# Neural-network predictions for materials that may not exist (not first-principles results)

ML-r²SCAN+rVV10 run on NaTlCeCl6 (#163) finished: electron effective mass m* = 48 m_0
an ML model of a learned potential run on amorphous TiLaTaSiOx (Ti:La:Ta:Si = 61:22:13:4) finished: ρ = 5.30 g/cm^3